According to ML-r²SCAN+rVV10 with HSE06 band edges, the V$_{O}$ defect in orthorhombic GeO (space group Pnma) (at the chemical potential limit most favorable to the defect) (remark: further charges may be stable) has an E$_{form}$ (E$_F$ at midgap) of 1.57 eV.
According to ML-r²SCAN+rVV10 with HSE06 band edges, the V$_{B}$ defect in monoclinic SrB$_2$Se$_4$ (space group Cc) (at the chemical potential limit most favorable to the defect) (remark: further charges may be stable) has an E$_{form}$ (E$_F$ at midgap) of 0.97 eV.
According to an ML model of the study of a defect (r²SCAN+rVV10, against HSE06's band edges), the Si$_{Ga}$ defect in orthorhombic CuGaTeSe (space group I2$_1$2$_1$2$_1$) (remark: further charges may be stable) has an E$_{form}$ (mid-gap Fermi level, growth conditions favoring the defect) of 0.74 eV.
At the ML-r²SCAN with HSE06 band edges level, interstitial H in RuPSe (space group P21/c) (in the growth that favours it most) (remark: further charges may be stable) shows an E$_{form}$ (E$_F$ at midgap) of 1.44 eV.
According to an ML model of the study of a defect (r²SCAN, against HSE06's band edges), the Li$_{i}$ defect in orthorhombic Y$_2$TiO$_5$ (space group Pnma) (remark: further charges may be stable) has an E$_{form}$ (mid-gap Fermi level, growth conditions favoring the defect) of -0.85 eV.
At the ML-r²SCAN with HSE06 band edges level, the V$_{O}$ defect in monoclinic Pb$_2$(SO$_4$)F$_2$ (space group C2/c) (at the chemical potential limit most favorable to the defect) (remark: further charges may be stable) shows an E$_{form}$ (E$_F$ at midgap) of 0.86 eV.
At the ML-r²SCAN with HSE06 band edges level, the Dy$_{Ba}$ defect in monoclinic Ba$_2$Sn$_3$O$_8$ (space group C2/m) (at the chemical potential limit most favorable to the defect) (remark: further charges may be stable) shows an E$_{form}$ (E$_F$ at midgap) of -0.22 eV.
At the ML model of the study of a defect (r²SCAN, against HSE06's band edges) level, the Mg$_{Ga}$ defect in orthorhombic CuGaSeS (space group I2$_1$2$_1$2$_1$) (remark: further charges may be stable) shows an E$_{form}$ (mid-gap Fermi level, growth conditions favoring the defect) of 0.13 eV.
According to ML-r²SCAN with HSE06 band edges, the Sc$_{Hf}$ defect in ferroelectric orthorhombic HfO$_2$ (at the chemical potential limit most favorable to the defect) (remark: further charges may be stable) has an E$_{form}$ (E$_F$ at midgap) of -0.38 eV.
At the ML-r²SCAN with HSE06 band edges level, interstitial H in NaP (space group P212121) (in the growth that favours it most) (remark: further charges may be stable) shows an E$_{form}$ (E$_F$ at midgap) of 1.48 eV.
At the ML-r²SCAN with HSE06 band edges level, the V$_{O}$ defect in orthorhombic CdSc$_2$O$_4$ (space group Cmcm) (at the chemical potential limit most favorable to the defect) (remark: further charges may be stable) shows an E$_{form}$ (E$_F$ at midgap) of 0.82 eV.
According to ML-r²SCAN with HSE06 band edges, the V$_{Na}$ defect in trigonal NaLi$_2$LaAs$_2$ (space group P$\bar{3}$m1) (at the chemical potential limit most favorable to the defect) (remark: further charges may be stable) has an E$_{form}$ (E$_F$ at midgap) of 0.35 eV.